# A fitted model's guesses for materials that may not exist (not first-principles results)

Compound & Symmetry & System & Method & Result \\
\hline
Ba2La2ZnW2O12 & R-3 & at 300 K & ML-r²SCAN & isotopically pure lattice thermal conductivity 2.25 W m⁻¹ K⁻¹ \\
CsRbAgCl3 & P21/m & - & ML-r2SCAN+rVV10 & mh 5.9 m0 \\